Surrogate-model predictions

ML-HSE06 hybrid DFT run on diamond cubic Si (Fd-3m), As on Si's site next to interstitial Cu finished: Eb (As_Si⁺ + Cu_i⁺ → (As_Si–Cu_i)²⁺, > 0 is attractive) = -0.42 eV